The numbers that follow are not calculations or measurements: all are machine-learned estimates of what the specified method would give. Some random noise has been added.

Method: ML-predicted r2SCAN+rVV10; property: work of separation; structure: a film of Mg(0001) on FeB-type TiB(101) with S impurities at 2.6e14 cm⁻² at the interface (remark: this method has passed no lab check, and failed one on pairs that react); value: 1.9 J/m2.
Property: impurity-modified work of separation; system: Cu(001) on ζ-Fe2N-type W2C(111) with C impurities at 6.1e14 cm⁻² where the two meet (remark: not checked against measurements); ML-predicted r2SCAN value: 2.35 J/m2.
The ML-predicted r2SCAN+rVV10 prediction for the interfacial work of separation (both surfaces relaxed, impurity retained by the one that binds it more strongly) of a layer of Sr(001) on a substrate of Ti-ended Ti5Si3(0001) (Mn5Si3 structure) with 4.9e14 H atoms per square centimetre sandwiched between them (remark: this method has passed no lab check, and failed one on pairs that react) is 1.53 J/m².
As for the NiAl(110)/α-MoB-type WB(112) boundary decorated with Si at an areal density of 12.1 nm^-2 (remark: this method has passed no lab check, and failed one on pairs that react), the work of separation (relaxed separated slabs minus the joined interface, per unit area, with the impurity on its preferred side) with ML-predicted r2SCAN+rVV10 comes out at 2.4 J/m2.
According to ML-predicted r2SCAN, the separation energy per unit area (after relaxation, impurity kept on the side that minimizes the energy) for a layer of In(101) on a substrate of ZrO2(111) (baddeleyite structure) with 6.1 atoms/nm² of F sandwiched between them (remark: not checked against measurements) equals 1.2 J/m².
The predicted work of separation after relaxation for Os(0001) in contact with C-ended WC(0001) (tungsten carbide structure) across an interface containing 8.0 atoms of Cl per square nanometre (remark: not checked against measurements), using ML-predicted r2SCAN, is 0.3 J/m².
Within the ML-predicted r2SCAN+rVV10 approximation, the work of separation for Ag(001) on polar orthorhombic hafnia-type ZrO2(100) with Si impurities at 3.9e14 cm⁻² where the two meet (remark: this method failed a lab check: a work of adhesion's change between two substrates) takes the value 0.9 J/m2.
Within ML-predicted r2SCAN, the relaxed work of separation (cost per unit area of detaching the film, with the impurity on the more favourable face) for Pt(111) on WO3(010) (monoclinic tungsten trioxide structure) with Cl at 13.5 atoms per nm² between them (remark: not checked against measurements) comes to 0.2 J/m².
Note that the ML-predicted r2SCAN work of separation (relaxed, with the impurity staying on whichever surface gives the lower energy) for Ni(001) on Y2SiO5(-111) (X2 oxyorthosilicate structure) with B at a coverage of 1/2 ML where the two meet (remark: not checked against measurements) is about 1.28 J/m2.
For reference, the ML-predicted r2SCAN relaxed work of separation (cost per unit area of detaching the film, with the impurity on the more favourable face) for W5Si3-type Mo5Si3(101) coated with Ag(111), with N at 13.5 atoms per nm² at the boundary (remark: not checked against measurements) is about 0.0 J/m².
